Surrogate-model predictions

| Compound | Method | Remark | Result |
|---|---|---|---|
| Cu2SnTe3 (121)/TiRu (110) interface | ML-r²SCAN+rVV10 | - | interface separation energy 2.43 J m⁻² |
| TaNi3 (001)/Ga2Te5 (101) interface | ML-r²SCAN+rVV10 | this method failed a lab check: work of separation | interface separation energy 2.64 J m⁻² |
| P4/mmm MnPd(001) on F-43m LiAlGe(110) | ML-r²SCAN+rVV10 | this method failed a lab check: work of separation | interface separation energy 2.55 J m⁻² |
| CsO (011)/RbI (100) interface | ML-r²SCAN+rVV10 | - | interface separation energy 0.18 J m⁻² |
| Ru7B3 (11-20)/Mo2GaC (10-10) interface | ML-r²SCAN+rVV10 | - | interface separation energy 3.91 J m⁻² |
| CuAl2 (110)/In (110) interface | ML-r²SCAN+rVV10 | - | interface separation energy 1.43 J m⁻² |
| NbTe4 (100)/ThSiO4 (100) interface | ML-r²SCAN+rVV10 | this method failed a lab check: work of separation | interface separation energy 0.54 J m⁻² |
| Pm-3m YMg(111) on Fm-3m Rh(111) | ML-r²SCAN+rVV10 | - | interface separation energy 3.9 J m⁻² |
| hexagonal Co (10-11)/InGaO3 (0001) interface | ML-r²SCAN+rVV10 | this method failed a lab check: work of separation | interface separation energy 1.84 J m⁻² |
| Co (0001) in contact with Ga-terminated Ti2GaC (0001) | ML-r²SCAN+rVV10 | this method has passed no lab check, and failed one on pairs that react | work of interfacial separation per unit area 3.87 J m⁻² |
| CrSBr (001)/Ba2ZnSb2 (010) interface | ML-r²SCAN+rVV10 | - | interface separation energy 0.41 J m⁻² |
| Al (111) in contact with Al-terminated Nb2AlC (0001) | ML-r²SCAN+rVV10 | this method has passed no lab check, and failed one on pairs that react | work of interfacial separation per unit area 2.38 J m⁻² |
| Ti2AlN (0001)/YIr2 (111) interface | ML-r²SCAN+rVV10 | - | interface separation energy 4.2 J m⁻² |
| Fm-3m Pt(111) on R-3m RbTbSe2(0001) | ML-r²SCAN+rVV10 | this method failed a lab check: work of separation | interface separation energy 0.6 J m⁻² |
| HfTe2 (0001)/Nb3Si2 (100) interface | ML-r²SCAN+rVV10 | - | interface separation energy 1.54 J m⁻² |
| β-MoTe2 (001)/Ag2O (110) interface | ML-r²SCAN+rVV10 | this method failed a lab check: work of separation | interface separation energy 0.81 J m⁻² |